ML estimates for known or invented materials (not calculations)

With ML-r2SCAN+U, we obtain for CdLiO4P (P-42_1m) an incompressibility of 87 GPa.